Estimated by a model fitted to DFT

At the estimated r²SCAN+rVV10 level, MgO2H2 (0001) [P-3m1] with a HfIr3 (111) [Pm-3m] overlayer (remark: this method failed a lab check: work of separation) shows a separation work of 0.9 J m-2.
According to estimated r²SCAN+rVV10, Ni2B (110) [I4/mcm] with a PdGa (100) [P213] overlayer has a separation work of 3.4 J m-2.
At the estimated r²SCAN+rVV10 level, Hf2Ge (101) [I4/mcm] with a Ni2In3 (10-10) [P-3m1] overlayer shows a separation work of 3 J m-2.
According to estimated r²SCAN+rVV10, AgAlS2 (101) [I-42d] with a CuAlO2 (01-12) [R-3m] overlayer has a separation work of 1.2 J m-2.
According to estimated r²SCAN+rVV10, the interface between Ba (110) and TaN-terminated tungsten carbide-structured TaN (10−11) (remark: this method has passed no lab check, and failed one on pairs that react) has an ideal work of separation (W_sep) of 2.1 J m-2.
At the estimated r²SCAN+rVV10 level, TiGa3 (001) [I4/mmm] with a HfSi2 (010) [Cmcm] overlayer shows a separation work of 4.1 J m-2.
At the estimated r²SCAN+rVV10 level, Fd-3m LaNi2(100) on Pnma NiGe(001) shows a separation work of 3 J m-2.
At the estimated r²SCAN+rVV10 level, Ti3AlC (110) [Pm-3m] with a TaB2 (10-11) [P6/mmm] overlayer shows a separation work of 4.5 J m-2.
At the estimated r²SCAN+rVV10 level, Nb5Ge3 (211) [I4/mcm] with a TmTl (110) [Pm-3m] overlayer shows a separation work of 2.5 J m-2.
At the estimated r²SCAN+rVV10 level, Fd-3m LaPt2(111) on P63mc GaN(0001)A (remark: this method failed a lab check: work of separation) shows a separation work of 3.5 J m-2.
At the estimated r²SCAN+rVV10 level, Ga (001) [Cmce] with a V (110) [Im-3m] overlayer shows a separation work of 3.5 J m-2.
According to estimated r²SCAN+rVV10, Ti2C (100) [Fd-3m] with a PtGe2 (110) [Pnnm] overlayer has a separation work of 2.6 J m-2.